Estimated by a model fitted to DFT

B1 magnesium oxide, scandium substituting for magnesium paired with a vanadium interstitial; ML-HSE06 (remark: shallow levels aren't counted); trap level Et − Ev (4+/3+) 1.76 eV
HZO (HfZrO4) (Pc, no. 7), germanium substituting for hafnium paired with strontium substituting for hafnium, atomically ordered alloy; ML-estimated HSE06 (remark: shallow levels aren't counted); trap level Et − Ev (+/0) 0.65 eV
ZnO (P63mc), Ti migration by the interstitial mechanism, wurtzite, charge +3; ML-r2SCAN; migration barrier 1.15 eV
zinc-blende ZnS (F-43m, no. 216), tungsten substituting for zinc paired with a chlorine interstitial; ML-estimated HSE06; pairing energy (W_Zn²⁺ + Cl_i⁻ → (W_Zn–Cl_i)⁺, positive = bound) 1.4 eV
IGZO (InGaZnO4) (P2/m, no. 10), lithium substituting for indium paired with yttrium substituting for zinc, atomically ordered alloy; ML-HSE06; pairing energy (Li_In⁰ + Y_Zn⁺ → (Li_In–Y_Zn)⁺, positive = bound) 0.37 eV
4H-silicon carbide, germanium substituting for carbon paired with a nickel interstitial; ML-HSE06 (remark: shallow levels aren't counted); trap level Et − Ev (0/-) 3.03 eV
ceria (CeO2) (Fm-3m, no. 225), lanthanum substituting for cerium paired with titanium substituting for cerium; estimated HSE06 (remark: shallow levels aren't counted); trap level Et − Ev (-/2-) 3.32 eV
α-quartz silica, arsenic substituting for silicon paired with a nitrogen interstitial; ML-HSE06; pairing energy (neutral defects, positive = bound) 3.07 eV
silicon-I, indium at a substitutional site paired with zirconium at a substitutional site; estimated HSE06 (remark: shallow levels aren't counted); trap level Et − Ev (+/0) 0.15 eV
hafnium silicate (HfSiO4) (I4_1/amd, no. 141), scandium substituting for silicon paired with yttrium substituting for hafnium; ML-estimated HSE06 (remark: shallow levels aren't counted); trap depth Ec − Et (-/2-) 5.99 eV
polar orthorhombic hafnium oxide (Pca2_1, no. 29), interstitial arsenic diffusion, 3+ charge state; ML-estimated r2SCAN; migration barrier 2.07 eV
zinc-blende ZnSe (F-43m), Cl on Se's site next to Y on Zn's site; ML-predicted HSE06; pairing energy (p-type limit, EF = Ev, positive = bound) -0.28 eV